Surrogate-model predictions

According to ML-estimated HSE06, a F_i interstitial next to an extra, interstitial Fe atom in C (Fd-3m) has a binding energy of the complex formed via F_i(-1) + Fe_i(0) → F_i–Fe_i(-1) of 0.76 eV.

According to ML-estimated HSE06, a nearest-neighbor pair of W at a Si site and substitutional Cu on the Si sublattice in Si2N2O (Cmc21) (remark: shallow levels aren't counted) has a transition level above valence band (+1/0) of 1.45 eV.

At the ML-estimated HSE06 level, a P_O substitution next to an extra, interstitial nickel atom in α-Al2O3 (R-3c) shows an association energy for P_O(-1) + Ni_i(0) → P_O–Ni_i(-1) of 0.85 eV.

At the surrogate HSE06 level, As at a site normally held by Ga in the first coordination shell of Ca substituting for Ga in beta-Ga2O3 (C2/m) (remark: shallow levels aren't counted) shows a E(+2/+1) − E_VBM of 0.24 eV.

According to estimated HSE06, the nearest-neighbour configuration of a single F atom replacing O and Re occupying one Ga site in InGaZnO4 (P2/m) (an ordered alloy) has a E_B (neutral) of 0.12 eV.

According to surrogate HSE06, one Hf atom in place of a host Ga atom as a nearest neighbour of Cd at a site normally held by Ga in hexagonal GaN has an equilibrium binding energy at mid-gap of 0.56 eV.

At the ML-predicted HSE06 level, the Ag_Ge-In_Ge complex in germanium shows a complex binding energy for total charge -2 of 0.29 eV.

At the ML-HSE06 level, the nearest-neighbour configuration of the Y-on-Ga substitution and S on the As sublattice in zinc-blende GaAs shows a binding energy of the neutral pair of 0.33 eV.

At the ML-estimated HSE06 level, Mg on the Si site paired with a vacancy on the Si site in alpha-quartz SiO2 (remark: shallow levels aren't counted) shows a transition level above valence band (-2/-4) of 5.88 eV.

According to ML-estimated HSE06, a complex of the P-on-O substitution and the Si_Hf substitutional defect at nearest-neighbour separation in monoclinic HfO2 (P21/c) has an association energy for P_O(-1) + Si_Hf(-2) → P_O–Si_Hf(-3) of 0.36 eV.

At the ML-estimated HSE06 level, diffusing Cu interstitials [-1] in Si (Fd-3m) (diamond-cubic) shows a migration barrier of 0.55 eV.

According to ML-predicted HSE06, the Si-on-O substitution adjacent to Ga occupying one Zn site in B4 ZnO has a reaction energy gain for Ga_Zn(+1) + Si_O(0) → Ga_Zn–Si_O(+1) of 0.24 eV.

According to ML-estimated HSE06, a H atom at an interstitial site beside La in place of one Cu atom in cuprite Cu2O has a binding energy with pair and constituents neutral of 0.81 eV.

At the ML-HSE06 level, the Zr_Zn-C_i pair in zinc-blende ZnTe shows a binding energy of the neutral pair of 1.65 eV.

According to estimated HSE06, the first-neighbour pair formed by one Ag atom in place of a host Si atom and an empty C lattice site in 4H-SiC (remark: shallow levels aren't counted) has a E(+1/0) − E_VBM of 0.75 eV.

At the surrogate HSE06 level, Ge atom at an interstitial site [+4] in Y3Al5O12 (Ia-3d) (garnet) shows a migration barrier of 1.42 eV.

According to ML-predicted HSE06, a single Ni interstitial in the first coordination shell of an extra Na atom between lattice sites in ZB InP has a binding energy of the pair in charge state +1 of 0.12 eV.

According to estimated HSE06, the S_O-Sb_In complex in bixbyite In2O3 (Ia-3) (remark: shallow levels aren't counted) has a location of ε(+4/+2) above the valence band edge of 0.88 eV.

At the ML-predicted r2SCAN level, interstitially diffusing Ru [+1] in BeO (wurtzite) shows a migration barrier of 1.46 eV.

At the ML-predicted r2SCAN level, interstitial Mo diffusion in LaAlO3 (R-3c) (rhombohedral, charge +3) shows a diffusion barrier of 2.67 eV.

At the ML-estimated HSE06 level, S substituting for N in the first coordination shell of P on the Al sublattice in wurtzite AlN shows a complex binding energy, P_Al(+2) + S_N(+1) → P_Al–S_N(+3) of -1.17 eV.

At the surrogate HSE06 level, interstitial Na directly beside substitutional Ta on the Hf site in HfZrO4 (Pc) (an ordered alloy) (remark: shallow levels aren't counted) shows a transition level for +1/0 relative to the VBM of 4.79 eV.

According to ML-HSE06, substitutional sulfur on the oxygen sublattice beside beryllium in place of one zirconium atom in zircon, ZrSiO4 has a binding energy at E_F = the valence band's top of 4.03 eV.

At the surrogate HSE06 level, the first-neighbour pair formed by one Sb atom in place of a host Zr atom and Cl on the O sublattice in monoclinic ZrO2 (P21/c) shows a binding energy for all-neutral constituents of 2.17 eV.

According to surrogate HSE06, the Fe_i-H_i pair in bixbyite Sc2O3 has a charge-neutral pair binding energy of 2.7 eV.

At the ML-estimated HSE06 level, a nearest-neighbor pair of a Mn interstitial and substitutional Hf on the Ce sublattice in fluorite CeO2 shows a defect-pair binding energy for Hf_Ce(0) + Mn_i(0) → Hf_Ce–Mn_i(0) of 0.61 eV.

According to ML-HSE06, Cd on W's site next to Cu on W's site in 2H-WS2 (P63/mmc) (remark: shallow levels aren't counted) has a transition level above valence band (0/-1) of 0.22 eV.

According to estimated HSE06, P(Se) diffusing via V(Se) [+3] in zinc-blende ZnSe has a diffusion barrier of 1.49 eV.

At the ML-HSE06 level, Li substituting for Ca with C at a site normally held by Ca as its nearest neighbour in CaF2 (Fm-3m) (remark: shallow levels aren't counted) shows a distance of the -1/-3 level below the conduction band of 2.38 eV.

At the surrogate HSE06 level, the nearest-neighbour configuration of Ca occupying one Zn site and substitutional Y on the Zn site in cubic ZnS shows a binding energy of the -1 complex of 0.08 eV.

At the ML-estimated HSE06 level, substitutional Al on the Ge site adjacent to a single Be interstitial in zinc-blende SiGe (F-43m) (an ordered alloy) shows a binding energy (attraction positive) for Al_Ge(-1) + Be_i(0) → Al_Ge–Be_i(-1) of 0.23 eV.